# Estimates from a network trained on simulations for materials that may not exist

Q: What does ML-r2SCAN+rVV10 with HSE06 band edges give for TaC(100)/h-BN monolayer (remark: this method failed a lab check)?
A: The electron barrier is 2.0 eV.

Task: estimate the ML-r2SCAN+rVV10 with HSE06 band edges result for monolayer PdSe2 on graphite (remark: this method failed a lab check).
Answer: electron barrier 1.0 eV

Q: What does ML-r2SCAN+rVV10 with HSE06 band edges give for monolayer ZrSe2 on Hf(0001) (remark: this method failed a lab check)?
A: The electron barrier is 0.4 eV.

Task: estimate the ML-r2SCAN+rVV10 with HSE06 band edges result for Ni(100)/MoSSe monolayer (Se side down) (remark: this method failed a lab check).
Answer: electron barrier 0.9 eV

Q: What does ML-r2SCAN+rVV10 with HSE06 band edges give for monolayer MoSSe (S side down) on Hf(0001) (remark: this method failed a lab check)?
A: The electron barrier is 0.8 eV.

Q: What does ML-r2SCAN+rVV10 with HSE06 band edges give for Ag(111)/Sb2Te3 monolayer (remark: this method failed a lab check)?
A: The electron barrier is -0.3 eV.

Task: estimate the ML-r2SCAN+rVV10 with HSE06 band edges result for ZrSiSe/BiOCl monolayer (remark: this method failed a lab check).
Answer: electron barrier 0.2 eV

Q: What does ML-r2SCAN+rVV10 with HSE06 band edges give for Bi(0001)/ZrS3 monolayer (remark: this method failed a lab check)?
A: The electron barrier is 0.1 eV.

Task: estimate the ML-r2SCAN+rVV10 with HSE06 band edges result for Cu(100)/MoSi2N4 monolayer (remark: this method failed a lab check).
Answer: electron barrier 0.1 eV

Task: estimate the ML-r2SCAN+rVV10 with HSE06 band edges result for monolayer WS2 on Ir(111) (remark: this method failed a lab check).
Answer: electron barrier 0.9 eV

Task: estimate the ML-r2SCAN+rVV10 with HSE06 band edges result for monolayer PtSe2 on NbC(100) (remark: this method failed a lab check).
Answer: electron barrier 0.5 eV

Task: estimate the ML-r2SCAN+rVV10 with HSE06 band edges result for monolayer WSSe (Se side down) on CoSi2(111) (remark: this method failed a lab check).
Answer: electron barrier 1.7 eV